Estimated by a model fitted to DFT

| compound | theory | remark | result |
|---|---|---|---|
| Ibam silicon disulfide (110) with a Pm-3n V3Ge(100) overlayer | surrogate r²SCAN+rVV10 | this method failed a lab check: work of separation | separation work 1.3 J/m^2 |
| I4/mcm W2B(211) on P4/nmm LaOF(001) | surrogate r²SCAN+rVV10 | this method failed a lab check: work of separation | separation work 1.3 J/m^2 |
| R-3c sodium nitrate (0001) with a Cmc2_1 disilicon dinitride oxide (010) overlayer | surrogate r²SCAN+rVV10 | - | separation work 1.3 J/m^2 |
| Fm-3m barium oxide (100) with a Cmcm LaRh(111) overlayer | surrogate r²SCAN+rVV10 | this method failed a lab check: work of separation | separation work 0.8 J/m^2 |
| P42/mnm MoO2(101) on P6/mmm YCo5(0001) | surrogate r²SCAN+rVV10 | - | separation work 2.5 J/m^2 |
| Pnma PtGe(101) on P-3m1 La2O2Se(0001) | surrogate r²SCAN+rVV10 | this method failed a lab check: work of separation | separation work 1 J/m^2 |
| Cmcm tantalum monoboride (010) with a Pm-3m TaIr3(110) overlayer | surrogate r²SCAN+rVV10 | - | separation work 5.7 J/m^2 |
| P21/m HfTe3(001) on R-3m Ba3As2O8(01-12) | surrogate r²SCAN+rVV10 | this method failed a lab check: work of separation | separation work 0.4 J/m^2 |
| I4/mmm zirconium dihydride (101) with a Fm-3m rhodium(111) overlayer | surrogate r²SCAN+rVV10 | - | separation work 3.7 J/m^2 |
| P4_2/nmc zirconia(001) with a Fm-3m terbium arsenide (100) overlayer | surrogate r²SCAN+rVV10 | this method failed a lab check: work of separation | separation work 0.8 J/m^2 |
| Ag(001) on Y-ended YB2(11−21) (aluminium diboride structure) | surrogate r²SCAN+rVV10 | this method has passed no lab check, and failed one on pairs that react | ideal work of separation (W_sep) 1.9 J/m^2 |
| Pmc2_1 InGaN2(100) [wurtzite (11-20)] with a Fm-3m rubidium telluride (111) overlayer | surrogate r²SCAN+rVV10 | - | separation work 0.5 J/m^2 |
| F-43m beryllium telluride (100) with a P4/nmm lanthanum copper oxysulfide (001) overlayer | surrogate r²SCAN+rVV10 | - | separation work 1.6 J/m^2 |
| I-42d copper indium diselenide (101) with a P6_3/mmc vanadium aluminum carbide (0001) overlayer | surrogate r²SCAN+rVV10 | this method failed a lab check: work of separation | separation work 2.9 J/m^2 |
| Fm-3m nickel disilicide (111) with a P6_3/mmc AuSn(0001) overlayer | surrogate r²SCAN+rVV10 | - | separation work 2.2 J/m^2 |
| P4/nmm Ta2Se(001) on R-3m AgInO2(01-12) | surrogate r²SCAN+rVV10 | this method failed a lab check: work of separation | separation work 0.7 J/m^2 |
| Fm-3m lanthanum monosulfide (100) with a Fddd titanium disilicide (001) overlayer | surrogate r²SCAN+rVV10 | - | separation work 1.9 J/m^2 |
| F-43m aluminum antimonide (100) with a Cmcm tin selenide (010) overlayer | surrogate r²SCAN+rVV10 | - | separation work 0.7 J/m^2 |
| R-3m KYS2(0001) with an I4/mmm diplatinum silicide (101) overlayer | surrogate r²SCAN+rVV10 | this method failed a lab check: work of separation | separation work 0.5 J/m^2 |
| Pm-3m MgPd(111) on Fm-3m ThN(111) | surrogate r²SCAN+rVV10 | - | separation work 3.1 J/m^2 |
| P6_3/mmc Pt2B(0001) with a Fm-3m rhodium(111) overlayer | surrogate r²SCAN+rVV10 | - | separation work 4.1 J/m^2 |
| Fm-3m Co2MnSi(110) on Fm-3m KCl(110) | surrogate r²SCAN+rVV10 | this method failed a lab check: work of separation | separation work 0.5 J/m^2 |
| F-43m YNiBi(100) with a Fm-3m terbium monotelluride (100) overlayer | surrogate r²SCAN+rVV10 | this method failed a lab check: work of separation | separation work 1.6 J/m^2 |
| Fm-3m Co(111) on P63/mmc Li3As(10-11) | surrogate r²SCAN+rVV10 | this method failed a lab check: work of separation | separation work 1.6 J/m^2 |